According to ML-DFT-HSE06, TaMn2 Laves phase has an estimated electronic band gap of 0.00 eV.

At the ML-DFT-HSE06 level, LiSr4Ge2ON5 (P1, no. 1) shows an estimated electronic band gap of 3.37 eV.

According to ML-DFT-HSE06, Y4TaN5 (C2/m, no. 12) has an estimated electronic band gap of 0.00 eV.

At the ML-DFT-HSE06 level, Ba2In2FeSe5O (P212121) shows an estimated electronic band gap of 2.38 eV.